Machine-learning estimates, not calculations

Crystal, Theory, Remark, Work of separation W_sep [J/m2]
nickel(111)–rock salt-structured hafnium carbide (110) interface, ML-r2SCAN+rVV10, "this method has passed no lab check, and failed one on pairs that react", 4.6